# Values estimated by a neural network

When B10MoSc3 (space group P4/m) is calculated with ML-r²SCAN, the estimated band gap is 0.00 eV.

We ran ML-r2SCAN+rVV10 on a (120)-oriented surface of BCsS6 (space group Pmn21) (from the bulk band edges) and found that its ionization potential is 5.11 eV.

We ran ML-HSE06 + spin-orbit coupling on Si0.5Ge0.5/Si0.96875Sn0.03125 on Si0.125Ge0.875(001) (remark: this method failed a lab check) and found that its electron barrier from the first layer into the second is -0.37 eV.

We ran ML-r²SCAN on a V3Si contact to GaSb(110) and found that its interface energy is 1.15 J/m².

When the As–V exchange defect in AsO8Tm2V (space group I-4m2) (charge: 0) is calculated with ML-r²SCAN, the energy to exchange two nearby atoms is 0.36 eV.

When the In0.75Al0.25As0.3125P0.125Sb0.5625/Mg0.25Cd0.75Te heterojunction on a (001) CdTe substrate is calculated with ML-HSE06 + spin-orbit coupling (remark: this method failed a lab check), the electron barrier from the first layer into the second is 0.72 eV.

We ran ML-r2SCAN+rVV10 on trigonal BiPO4(0001) with a tetragonal MnAl(201) overlayer (remark: this method failed a lab check) and found that its work of separation is 1.72 J/m².

We ran ML-r2SCAN+rVV10 on Ba2HfLi21Si7Te25 (space group C2/m) and found that its mean electron mass is 1.21 electron masses.